Values estimated by a neural network for real and hypothetical materials (not first-principles results):

an ML model of the study of adsorption in HSE06 (starting from r²SCAN+rVV10's structures) run on (110)-oriented Ca4Mg2Ga2Ag2Rh5 surface (C2/m, monoclinic) finished: HSE06 adsorption energy of CO = -2.15 eV
ML-DFT-r2SCAN run on Be2Si2SbAs3 (C2) finished: G = 58 GPa
ML-r²SCAN+rVV10 run on amorphous Si65Al26Y9 oxynitride with 49% N (remark: a learned potential made the glass) finished: elastic modulus (E) = 163 GPa
ML-DFT-HSE06 run on SrGaAsTe (Cmc21), As on Te's site (remark: further charges may be stable) finished: (0/+) donor level above the valence band = 0.06 eV
ML-DFT-r2SCAN run on Sr3LaTiNb3O12 (R-3m), (12-32) surface finished: surface formation energy = 1.37 J/m²
ML-DFT-r2SCAN run on InGd2O4 (Pccn, orthorhombic) finished: electron band mass = 1.19 m0
ML-r²SCAN+rVV10 run on SZnGe6 (P-1, triclinic) finished: formation energy per atom = -0.11 eV per atom
ML-r²SCAN+rVV10 run on HfO2–TiO2–Y2O3 glass (63 mol% HfO2, 26.5 mol% TiO2, 10.5 mol% Y2O3) (remark: a learned potential made the glass) finished: elastic modulus (E) = 137 GPa
ML-HSE06 + SOC run on interface of Al0.125Ga0.875As0.8125P0.1875 with InP, pseudomorphic on MgS0.8125Te0.1875(001) (remark: this method failed a lab check) finished: hole barrier from Al0.125Ga0.875As0.8125P0.1875 into InP = 0.34 eV
ML-r²SCAN+rVV10 run on (10-14)-oriented Li2ReF6 surface (R-3, rhombohedral) finished: surface formation energy = 0.44 J/m²
ML-r²SCAN+rVV10 run on glassy La5Se40S55 (remark: a learned potential made the glass) finished: per-atom formation energy = -0.01 eV per atom
ML-r²SCAN+rVV10 run on Sb2Se2Te in bilayer form (remark: this method failed a lab check) finished: interfacial work of separation = 0.310 J/m²
ML-evGW0 run on Na6Ti3Sn5Te18 (P-1) finished: estimated band gap = 1.07 eV
ML-r²SCAN+rVV10 with HSE06 band edges run on P21/m MoTe2(001) on Cmcm BaZnOS(010) (remark: this method failed a lab check) finished: Ec − EF at the interface = 1.84 eV
ML-DFT-r2SCAN run on (0001)-oriented ScAl5 surface (P-62m, hexagonal) finished: r²SCAN adsorption energy of H2O = -0.61 eV
ML-DFT-r2SCAN run on LaVMnB6 (Imm2, orthorhombic) finished: estimated band gap = 0.00 eV
ML-DFT-r2SCAN run on In4Pa4O13 (Pmma, orthorhombic), neutral missing O atom, O-rich limit finished: defect formation enthalpy ΔHf = 4.22 eV
ML-DFT-r2SCAN run on amorphous SiO2/HfO2 with a mixed-oxide dipole layer (50% Eu, 50% Y) (remark: a learned potential made the glass; this method failed a lab check; the HfO2 is largely crystalline) finished: shift in threshold voltage = -0.417 V
ML-r²SCAN+rVV10 run on (001)-oriented Mg3Hg5Br16 surface (P2/m, monoclinic) finished: valence band maximum below the vacuum level = 7.21 eV
ML-DFT-r2SCAN run on CeNi2Cu10 (Cmcm, orthorhombic) finished: G = 52 GPa
ML-DFT-r2SCAN run on ScW2N5 (R32) finished: B0 = 129 GPa
ML-r²SCAN+rVV10 with HSE06 band edges run on Ta3I7(110) (Cmce) grown on 4H SiC(10-10), lattice match 2 finished: hole barrier from Ta3I7 into SiC = 0.81 eV
ML-r²SCAN+rVV10 with HSE06 band edges run on film of PdSi(011) (Pnma) on BaB2O4(11-20) (R3c) (remark: this method failed a lab check) finished: Ec − EF at the interface = 2.01 eV
an ML model of a dielectric-dependent hybrid + SOC run on interface of β-Al1.5In0.25Ga0.25O3 with β-AlGaO3, pseudomorphic on β-Al0.75Ga1.25O3(−201) (remark: this method failed a lab check) finished: hole barrier from β-Al1.5In0.25Ga0.25O3 into β-AlGaO3 = 0.09 eV
ML-DFT-r2SCAN run on SbMo gate on ZrO2 (remark: a learned potential made the glass) finished: unrelaxed interfacial separation energy per unit area = 0.34 J/m²
ML-DFT-r2SCAN run on Ti3CoC (Cmcm), (010) surface finished: work function = 3.77 eV
ML-DFT-r2SCAN run on amorphous Sn51Zn49 oxide (remark: a learned potential made the glass) finished: static dielectric constant = 14.6
ML-DFT-HSE06 run on amorphous Si61Y32Sc7 oxynitride with 38% N (remark: a learned potential made the glass) finished: estimated electronic gap counting tail states = 4.36 eV
ML-r²SCAN+rVV10 run on MgCdNi2Te4 (P1, triclinic) (remark: without LO-TO splitting) finished: highest phonon wavenumber at q = 0 (without LO–TO splitting) = 262 cm⁻¹
ML-DFT-r2SCAN run on Mo(In) alloy at 400 K finished: GB segregation free energy = -0.95 eV
ML-DFT-r2SCAN run on Ca2Si9Ni7Pt15 (C2, monoclinic) finished: estimated band gap = 0.00 eV
ML-r²SCAN+rVV10 run on interface between Cd(0001) and La-terminated La2SiO5(010) (X1 oxyorthosilicate structure) (remark: this method failed a lab check) finished: ideal work of separation (W_sep) = 0.59 J/m²